Approximate values: calculated results with some random noise added.

Next is Ca in Cu at 550 K, where approximate r2SCAN puts the E_seg,min at -1.50 eV.
The approximate HSE06 value of the binding energy Eb for neutral defects (positive if bound) for O on As's site next to interstitial H in zinc-blende GaAs (F-43m) is 2.2 eV.
Applied to the Sn-doped a-Zr0.50Si0.50/Si contact (sample 2, dopant on Si site 1 in plane 4, with 4 Si neighbors), approximate r2SCAN (Ansatz, on VASP's structure, cells: 4, spin orbit: False) gives the E_seg relative to the bulk as -2.35 eV.
Q: What is the approximate HSE06 binding energy Eb for EF at the VBM (positive if bound) for Pt on Si's site next to Sb on Si's site in diamond cubic Si (Fd-3m)? A: about -0.11 eV.
At the approximate r2SCAN level, the metastable (+2/+3) defect level above the top of the valence band for the Ca_Hf-C_O complex in monoclinic HfO2 is about 0.58 eV.
